Rough figures, taken from calculations and perturbed at random

C at a site normally held by O paired with Zr at a site normally held by Al at nearest-neighbour distance in alpha-Al2O3 (R-3c) was studied in approximate HSE06 (remark: C_O–Zr_Al(+4) may not be converged; the host may rearrange around C_O–Zr_Al(+4)), where its transition level below conduction band (+4/+3) equals 6.19 eV.
Within approximate HSE06, a complex of S on the C site and a F atom at an interstitial site in 4H-SiC is found to have a +1/0 level below the conduction band minimum of 0.32 eV.
Interstitial H paired with Sc on the Hf sublattice at nearest-neighbour distance in polar orthorhombic HfO2 was studied in approximate HSE06, where its transition level below conduction band (+1/0) equals 6.23 eV.
A vacancy of Be next to interstitial H in bromellite (BeO) was studied in approximate HSE06, where its depth of the 0/-1 level below the CBM equals 7.87 eV.
B on Si's site next to O on N's site in Si2N2O (Cmc21) was studied in approximate HSE06, where its 0/-2 thermodynamic level below the CBM equals 1.51 eV.
Within approximate HSE06, the W monovacancy next to a vacant W site in 2H-WSe2 (P63/mmc) (remark: v_W–v_W(-3) may not be converged) is found to have a -2/-3 level below the conduction band minimum of 0.53 eV.